Machine-learning estimates, not calculations

crystal & symmetry & system & method & remark & result \\
\hline
diamond cubic elemental silicon & No. 227 & Fe$_{\mathrm{i}}$-Cu$_{\mathrm{i}}$ complex & ML-estimated hybrid DFT (HSE06) & - & complex binding energy (positive means attraction) for (Cu$_{\mathrm{i}}$–Fe$_{\mathrm{i}}$)$^{0}$ formed from Cu$_{\mathrm{i}}^{0}$ + Fe$_{\mathrm{i}}^{0}$ 0.42 eV \\
diamond-cubic germanium & - & C–vacancy pair moving on the Ge sublattice, 1- charge state & surrogate DFT (r2SCAN) & - & migration barrier 2.19 eV \\
beta-Si3N4 & P63/m & Hf on Si's site next to interstitial Fe & surrogate hybrid DFT (HSE06) & shallow levels aren't counted & (0/-) charge transition level above the VBM 4.45 eV \\
monoclinic hafnium(IV) oxide & No. 14 & Ti$_{\mathrm{Hf}}$-Ta$_{\mathrm{Hf}}$ complex & ML-estimated hybrid DFT (HSE06) & - & complex binding energy (positive means attraction) for Fermi level in the middle of the gap 0.08 eV \\